{"formula": "a-SiO₂/a-HfO₂ (oxide layer: 75% Te + 25% Y)", "xc": "ML-r2SCAN", "remark": "a learned potential made the glass; this method failed a lab check; the HfO2 is largely crystalline", "threshold voltage shift ΔVth [V]": -0.692}
{"formula": "a-SiO₂/a-HfO₂ (oxide layer: 75% Sm + 25% La)", "xc": "ML-r2SCAN", "remark": "a learned potential made the glass; this method failed a lab check; the HfO2 is largely crystalline", "threshold voltage shift ΔVth [V]": -0.537}
{"formula": "a-SiO₂/a-HfO₂ (oxide layer: 75% P + 25% Ti)", "xc": "ML-r2SCAN", "remark": "a learned potential made the glass; this method failed a lab check; the HfO2 is largely crystalline", "threshold voltage shift ΔVth [V]": -0.424}
{"formula": "amorphous SiO2/HfO2 with an oxide layer of 75% Be and 25% Y", "xc": "ML-r2SCAN", "remark": "a learned potential made the glass; this method failed a lab check; the HfO2 is largely crystalline", "threshold voltage shift ΔVth [V]": -0.070}
{"formula": "a-SiO₂/a-HfO₂ (oxide layer: 50% Bi + 50% V)", "xc": "ML-r2SCAN", "remark": "a learned potential made the glass; this method failed a lab check; the HfO2 is largely crystalline", "threshold voltage shift ΔVth [V]": -0.458}
{"formula": "a-SiO₂/a-HfO₂ (oxide layer: 75% Te + 25% Zr)", "xc": "ML-r2SCAN", "remark": "a learned potential made the glass; this method failed a lab check; the HfO2 is largely crystalline", "threshold voltage shift ΔVth [V]": -0.718}
{"formula": "a-SiO₂/a-HfO₂ (oxide layer: 50% Eu + 50% Sn)", "xc": "ML-r2SCAN", "remark": "a learned potential made the glass; this method failed a lab check; the HfO2 is largely crystalline", "threshold voltage shift ΔVth [V]": -0.243}
{"formula": "amorphous SiO2/HfO2 with an oxide layer of 50% Ac and 50% Nb, at 10.9×10¹⁴ cations/cm²", "xc": "ML-r2SCAN", "remark": "a learned potential made the glass; this method failed a lab check; the HfO2 is largely crystalline", "threshold voltage shift ΔVth [V]": -0.388}